# Values estimated by a neural network for possibly hypothetical materials (not calculations)

Formula & Space group & Functional & low-frequency dielectric constant \\
\hline
BaCaMgAsN & P2$_1$, no. 4 & ML-r²SCAN and r²SCAN+rVV10 & 17 \\
Cs3GdMg2MnS6 & P21/m & ML-r²SCAN and r²SCAN+rVV10 & 9 \\
ordered MgTe$_{0.5}$S$_{0.5}$ & I$\bar{4}$2d, no. 122 & ML-HSEsol & 7 \\
strontium scandium aluminum oxide Sr$_2$Sc$_3$Al$_7$O$_{17}$ & I4mm, no. 107 & ML-r2SCAN & 13 \\
CsClO$_4$·H$_2$O & C2/c, no. 15 & ML-r2SCAN & 5.2 \\
LuAg2ScSe2S2 & P-1 & ML-r²SCANh & 18 \\
Rb2ZnAg2GeF8 & Immm & ML-r2SCAN & 16 \\
gallium chromium selenide GaCr$_3$Se$_5$ & C2/m, no. 12 & ML-r2SCAN & 25 \\
nickel indium tin oxide NiIn$_2$SnO$_6$ & R3, no. 146 & ML-r²SCAN+U and HSE06 & 11 \\
AgNiCoO4 & R-3m & ML-HSE06 & 11 \\
Mg$_6$SnPb$_2$S$_4$O$_8$ & P2$_1$, no. 4 & ML-r2SCAN & 14 \\
NaGdAs$_2$O$_7$ & C2, no. 5 & ML-r²SCAN and HSE06 & 10 \\